| compound | symmetry | system | functional | remark | result |
|---|---|---|---|---|---|
| Si57B36C7 glass (ρ = 2.315 g/cm³) | - | - | ML-r²SCAN+rVV10 | a learned potential made the glass | energy of formation 0.32 eV atom⁻¹ |
| 83.5Al2O3-16.5ZrO2 glass (mol%) | - | - | ML-r2SCAN | a learned potential made the glass | static dielectric constant ε_0 9.8 |
| PtGe on an AlGaSb2(110) substrate | - | - | ML-r2SCAN | - | interface energy per unit area 0.19 J m-2 |
| Mo3Re2C4 (molybdenum rhenium carbide) | R3m | (11-20)-oriented surface | ML-r2SCAN | - | surface energy γ 3.57 J m-2 |
| FeCu3NiB4 (iron copper nickel boride) | Immm | - | ML-r2SCAN | - | shear elastic modulus 104 GPa |
| amorphous Ta68Al19As13 oxide | - | - | ML-r2SCAN | a learned potential made the glass | ΔE_f -2.82 eV atom⁻¹ |
| 55Bi2O3-28.4Al2O3-16.5GeO2 glass (mol%) | - | - | ML-r²SCAN+rVV10 | a learned potential made the glass | mass density (ρ) 6.96 g/cm^3 |
| Cu2ZnSiS4 (CZSiS) | I-42m | P_Si | ML-HSE06 | further charges may be stable | acceptor ionization energy (0/-1) 1.76 eV |